Crystal, Space group, System, Theory, Remark, (+1/0) defect level above the top of the valence band [eV]
La4SnO8, C2/m, Sc on La's site, ML-DD-RSH-CAM, further charges may be stable, 1.70
iron trigallide (FeGa₃), "P4₂/mnm, tetragonal", Si-on-Ga substitution, ML-r2SCAN with HSE06 band edges, further charges may be stable, 0.86